Estimates from a network trained on simulations for possibly hypothetical materials (not simulated directly)

When orthorhombic Nb$_3$V$_5$ in Cmmm is calculated with ML-DFT (r2SCAN), the saturation magnetisation μ_0M_s is 0.02 T.
We ran ML-r2SCAN+rVV10 on rhombohedral KNaNp$_2$S$_4$ in R$\bar{3}$m and found that its saturation magnetisation μ_0M_s is 0.45 T.